Approximate values: calculated results with some random noise added.

The approximate HSE06 with spin–orbit coupling value of the conduction band discontinuity ΔE$_c$ (positive if higher in InAs$_{0.3125}$P$_{0.6875}$) for InP/InP$_{0.6875}$As$_{0.3125}$, coherently strained to (001)-oriented InAs$_{0.6875}$P$_{0.3125}$ is about -0.30 eV.
The approximate r2SCAN+rVV10 with HSE06 band edges result for the conduction band discontinuity ΔE$_c$ (positive if higher in LaOCl) of LaOCl/BiITe bilayer is about 2.7 eV.
Approximate HSE puts the E$_b$ for neutral defects (positive = bound) for an As–Ti defect pair (AsSi–TiSi) in 4H-SiC at about 0.6 eV.
Note on a C–Li defect pair (CN–LiGa) in hexagonal GaN (remark: C_N–Li_Ga can rearrange into a lower defect): E$_b$ for neutral defects (positive = bound) with approximate HSE is 1.67 eV.
Estimated (+2/+1) thermodynamic transition level above the valence band edge for a Hf–O defect pair (Hf$_{Y}$–O$_{i}$) in bixbyite Y$_2$O$_3$ (approximate PBE0): 0.0 eV.
Here the segregation energy at the most favourable site for Ru-doped Au at 750 K is given by approximate r²SCAN as 0.24 eV.
